Surrogate-model predictions

At the ML-predicted DFT-HSE06 level, Ge_Ga-Re_Ga in monoclinic gallium oxide shows a complex binding energy (n-type limit, EF = Ec, positive = bound) of 0 eV. At the surrogate DFT-HSE06 level, Be on Zr's site next to interstitial O in HfZrO4 [Pc] (an ordered alloy) shows a complex binding energy ((Be_Zr–O_i)′′′′ formed from Be_Zr′′ + O_i′′, positive = bound) of 0.1 eV. At the ML-DFT-HSE06 level, Ba_Si-S_Si in diamond cubic silicon [Fd-3m] shows a complex binding energy (neutral pair from neutral constituents, positive = bound) of 2.8 eV. According to surrogate DFT-HSE06, Be_Si-Na_Si in quartz (silica) [P3221] has a complex binding energy (p-type limit, EF = Ev, positive = bound) of 2.64 eV. At the surrogate DFT-HSE06 level, F_N-Be_i in alpha-gallium nitride shows a complex binding energy (EF = Ev + Eg/2, positive = bound) of -1.46 eV. At the surrogate DFT-HSE06 level, Mo_Zr-W_Zr in monoclinic zirconia shows a complex binding energy (n-type limit, EF = Ec, positive = bound) of 0.05 eV. According to surrogate DFT-HSE06, Br_O-Sb_Ge in rutile germanium dioxide has a complex binding energy ((Br_O–Sb_Ge)^{••} formed from Br_O^{•} + Sb_Ge^{•}, positive = bound) of -0.66 eV. At the ML-DFT-HSE06 level, Hf_Zn-In_Zn in zinc-blende ZnSe [F-43m] shows a complex binding energy ((Hf_Zn–In_Zn)^{••} formed from Hf_Zn^{•} + In_Zn^{•}, positive = bound) of -0.25 eV.